Output of a DFT surrogate for real and hypothetical materials (not simulated directly):

ML-r²SCAN predicts that ordered PdIn₀.₅Al₀.₅ (P4/mmm) has a Poisson ratio (ν) of 0.350.

ML-r²SCAN+U predicts that YVSnO6 (Cc) has a Poisson ratio (ν) of 0.318.

ML-r²SCAN gives Zr4AgAl (I422) a Poisson ratio (ν) of 0.367.

ML-r²SCAN predicts that Cr₅MnPt₄ (I4̄2m) has a Poisson ratio (ν) of 0.265.

ML-r²SCAN+rVV10 gives Sr₂Ga (C2/m) a Poisson ratio (ν) of 0.241.

ML-r²SCAN gives La₃MgC₄ (Immm) a Poisson ratio (ν) of 0.263.

ML-r²SCAN predicts that La₄Rh₂Ga₅ (P2/m) has a Poisson ratio (ν) of 0.353.

ML-r²SCAN predicts that Zr₆RuBi₂ (Cmcm) has a Poisson ratio (ν) of 0.300.